Surrogate-model predictions

wurtzite ZnO, Ar_i diffusion, neutral charge state / ML-HSE06 / migration barrier 0.81 eV
InGaAs2 in P-4m2, Pt migration by the interstitial mechanism, ordered zinc-blende, charge 0 / ML-estimated r2SCAN / migration barrier 0.52 eV
monoclinic ZrO2, Na_i diffusion, 1+ charge state / surrogate r2SCAN / migration barrier 2.35 eV
3C-SiC, vacancy-mediated Fe diffusion on the Si sublattice, 1+ charge state / ML-estimated r2SCAN / migration barrier 5.43 eV